Estimates for ideal, clean interfaces

| Formula | Functional | Remark | Separation work [J m-2] |
|---|---|---|---|
| P42/mnm MnF2(100) on Fm-3m LaP(100) | surrogate r2SCAN+rVV10 | - | 0.75 |
| BaAg2(011)/AgScO2(0001) junction | surrogate r2SCAN+rVV10 | this method failed a lab check: work of separation | 2.63 |
| TbZn(111)/cubic CdS(111)B junction | surrogate r2SCAN+rVV10 | this method failed a lab check: work of separation | 2.89 |
| NiTe2(0001)/Fe2B(101) junction | surrogate r2SCAN+rVV10 | - | 1.87 |
| Nb3Te(111)/NbIr3(100) junction | surrogate r2SCAN+rVV10 | - | 4.87 |
| In(001)/ferroelectric orthorhombic HfO2(100) junction | surrogate r2SCAN+rVV10 | this method failed a lab check: work of separation | 0.47 |
| Sc2C(01-11)/Pt(100) junction | surrogate r2SCAN+rVV10 | - | 4.64 |
| W2B(101)/CuAu(001) junction | surrogate r2SCAN+rVV10 | - | 4.6 |